Crystal & Symmetry & Case & Functional & Remark & Result \\
\hline
Ag2CdS2Se2Si & No. 5 & Yb-for-Ag substitution (Yb_Ag), at the chemical potential limit most favorable to the defect & ML-r2SCAN with HSE06 band edges & further charges may be stable & formation energy with Fermi level in mid gap 1.21 eV \\
AlCuP2Se6 & No. 146 & N-for-Se substitution (N_Se), at the chemical potential limit most favorable to the defect & ML-r2SCAN+rVV10 with HSE06 band edges & further charges may be stable & formation energy with Fermi level in mid gap 1.94 eV \\
elemental antimony (Sb) & No. 141 & dilute-limit Fe incorporation & ML-r2SCAN meta-GGA & - & heat of solution from its element 1.23 eV \\
a-Si25.3Ti8O66.7 & - & - & ML-HSE06 hybrid DFT & a learned potential made the glass & estimated gap with tail states 5.01 eV \\